Machine-learning estimates, not calculations

Calculations on a Nb<sub>Al</sub>-H<sub>i</sub> pair in AlN with surrogate HSE06 (remark: shallow levels aren't counted) yield a transition level ε(1+/3+) measured from the VBM of 1.62 eV. Calculations on a Na<sub>Hf</sub>-Mn<sub>i</sub> pair in monoclinic HfO<sub>2</sub> with surrogate HSE06 (remark: shallow levels aren't counted) yield a transition level ε(1+/2+) measured from the VBM of 1.11 eV. With ML-HSE06, we obtain for P on Se's site next to Ti on W's site in 2H-WSe2 (P63/mmc) (remark: shallow levels aren't counted) a transition level ε(1-/0) measured from the VBM of 0.29 eV. Calculations on N on B's site next to interstitial Cr in h-BN (P63/mmc) with ML-HSE06 (remark: shallow levels aren't counted) yield a transition level ε(1-/0) measured from the VBM of 5.25 eV.